These calculated values have been blurred a little, so none is exact.

The predicted partition energy ΔE_part (Si0.5Ge0.5 − Ge) for B_Ge or B_Si at the Si0.5Ge0.5/Ge(001) heterointerface (1.55×10¹⁴ per cm²) (remark: the alloy is an ordered stand-in), using approximate DFT (r2SCAN), is 0.08 eV.
Note that the approximate r2SCAN with HSE06 band edges electron injection barrier for TaSi2 on Si(111) (remark: this method failed its lab check) is about 0.32 eV.
The value we adopt for the approximate DFT (r2SCAN) highest transition-state energy among solute hops of indium-vacancy-assisted migration of indium-site lanthanum in bixbyite diindium trioxide (q = -3) is about 1.5 eV.
For F_C–V_Si in 4H-carborundum (P63mc, No. 186), we find the approximate hybrid DFT (HSE06) (0/-1) defect level below the bottom of the conduction band to be 0.9 eV.
For a SrMg2Sb2(0001)/ilmenite-type CaSnO3(0001) heterostructure, approximate r2SCAN+rVV10 with HSE06 band edges gives the conduction band offset (SrMg2Sb2 relative to CaSnO3) as about 1.43 eV.
For C in a void of the film (site 1, with 2 Ti and 2 Si as neighbours) at a contact of amorphous Ti0.50Si0.50 on Si, sample 7, the approximate r2SCAN (VASP, relaxed) impurity segregation energy from the bulk is -1.1 eV.
Approximate hybrid DFT (HSE06) (-3/-4) defect level above the top of the valence band for V_Si–O_i in β-trisilicon tetranitride (remark: v_Si–O_i(-4) may not be converged; v_Si–O_i can rearrange into a lower defect): 3.66 eV.
Estimated binding energy of the complex for neutral defects (positive = bound) for As_Ga–B_Ga in zinc-blende gallium monoarsenide (F-43m, No. 216) (approximate hybrid DFT (HSE06)): about 0.5 eV.
Within approximate DFT (r2SCAN), the work of separation W_sep without relaxation for crystalline Ta3Hf on amorphous Al2O3 with 4.5 O/nm² between them (remark: a learned potential made the glass) comes to about 2.45 J/m^2.
Using approximate DFT (r2SCAN), we find that the ΔE_seg (deepest site) for the Ni(Zr) alloy at 900 K is -1.2 eV.
For N on O's site next to interstitial H in cubic Y2O3 (Ia-3), the binding energy of the complex for neutral defects (positive = bound) at the approximate hybrid DFT (HSE06) level of theory is 4.7 eV.
We consider Mg_Sc–Mg_Sc in cubic scandium sesquioxide, for which the approximate hybrid DFT (HSE06) metastable (0/-1) defect level above the top of the valence band is about 1.60 eV.
According to approximate hybrid DFT (HSE06), the (-1/-2) defect level above the top of the valence band for Ge_Al–Ti_Al in corundum (aluminum(III) oxide) equals 6.7 eV.
For the binding energy of the complex for Fermi level at the host's own trapped hole's level (positive = bound) of F on O's site next to Lu on Hf's site in monoclinic HfO2 (P21/c), approximate hybrid DFT (HSE06) yields about 0.0 eV.
Property: segregation energy from bulk Si; system: O as an interstitial at the interface of GaP on Si(001) (1.69×10¹⁴ per cm²); approximate DFT (r2SCAN) value: about -0.2 eV.
If approximate DFT (r2SCAN) is used for B migration by the interstitial mechanism in In2O3 (Ia-3, bixbyite, charge +3), the resulting 3D migration barrier is 1.6 eV.
Turning to Zr migration by the vacancy mechanism in Mo (Im-3m, bcc, on Mo's site, paired with a vacancy of Mo), the approximate DFT (r2SCAN) vacancy formation energy (Evf) amounts to 2.8 eV.
Note that the approximate hybrid DFT (HSE06) (-1/-2) defect level above the top of the valence band for Al_Zr–N_O in HfZrO4 (hafnium zirconate) (Pc, No. 7, an ordered alloy) is about 2.11 eV.
